Mn2ZrWO8 in Cmmm; ML-r²SCAN+U shifted to the HSE06 gap; predicted onset–gap separation (E_onset − E_gap) 0.455 eV
AgC6F5 in Cmcm, H interstitial, in the growth limit that most favours this defect; ML-r²SCAN+rVV10 with HSE06 band edges (remark: further charges may be stable); formation energy at the VBM for charge state 0 1.58 eV
Y(0001) on YSi(010) (CrB structure); ML-r²SCAN+rVV10 (remark: this method failed a lab check); work of adhesion (capped at twice the metal surface energy) 2.01 J m⁻²
NaLiThS3 in P21/m; ML-r2SCAN; F_vib(200 K) 14.5 meV atom⁻¹
In2GaCoSe4 in I-4; ML-r²SCAN+rVV10; m_e* in the ab plane 0.37 m0
Y2FeHfO6 in Pbcn; ML-r²SCAN+U; formation energy with SOC -3.39 eV atom⁻¹
Ba3YbRhO6 in P21/m, at T = 300 K; ML-r2SCAN; lattice contribution to the thermal diffusivity 1.90 mm²/s
C24H20BCs in I-42m; ML-r²SCAN+rVV10; ZPE 209 meV atom⁻¹
Mn2NbS6 in P-31m; ML-r2SCAN; elastic constant C33 34 GPa
ZrCu6In6 in Amm2; ML-r2SCAN; lowest plasmon energy ħω_pl 12.7 eV
Na2BiInSe4 in P2/c; ML-r2SCAN; predicted min. direct gap 1.69 eV
Ba3In2O6 in I4/mmm, Pr dopant on a Ba site; ML-HSE06 (remark: further charges may be stable; 4f levels left out); E_CBM - E(+/0) 0.00 eV